# ML estimates

When the lanthanum scandate (010)/CuZn (110) interface is calculated with ML-r²SCAN+rVV10 (remark: this method failed a lab check), the work of separation W_sep is 1.31 J/m^2.

When the gallium nitride (112̄0)/CuAu (101) interface is calculated with ML-r²SCAN+rVV10 (remark: this method failed a lab check), the work of separation W_sep is 1.59 J/m^2.

We ran ML-r²SCAN+rVV10 on the baddeleyite-type hafnium oxide (1̄11)/zinc (0001) interface (remark: this method failed a lab check) and found that its work of separation W_sep is 0.63 J/m^2.

When the ditungsten boride (101)/silver (111) interface is calculated with ML-r²SCAN+rVV10 (remark: this method failed a lab check), the work of separation W_sep is 2.88 J/m^2.

When the dimolybdenum carbide (111)/rhodium (111) interface is calculated with ML-r²SCAN+rVV10 (remark: this method failed a lab check), the work of separation W_sep is 4.26 J/m^2.

When the MoN-terminated molybdenum mononitride (112̄0)/lead (111) interface is calculated with ML-r²SCAN+rVV10 (remark: this method failed a lab check), the work of separation W_sep is 1.70 J/m^2.

We ran ML-r²SCAN+rVV10 on CuAu(101) on W2B(101) (CuAl2 structure) (remark: this method failed a lab check) and found that its work of separation W_sep is 3.63 J/m^2.

We ran ML-r²SCAN+rVV10 on the strontium fluoride (111)/calcium (111) interface (remark: this method failed a lab check) and found that its work of separation W_sep is 0.49 J/m^2.

We ran ML-r²SCAN+rVV10 on the yttrium orthoaluminate (010)/zirconium (0001) interface (remark: this method failed a lab check) and found that its work of separation W_sep is 3.08 J/m^2.

When the zinc fluoride (110)/potassium (110) interface is calculated with ML-r²SCAN+rVV10 (remark: this method failed a lab check), the work of separation W_sep is 0.97 J/m^2.

When the tungsten monoboride (112)/cadmium (0001) interface is calculated with ML-r²SCAN+rVV10 (remark: this method failed a lab check), the work of separation W_sep is 1.67 J/m^2.

We ran ML-r²SCAN+rVV10 on the cobalt disilicide (110)/molybdenum (110) interface (remark: this method failed a lab check) and found that its work of separation W_sep is 4.69 J/m^2.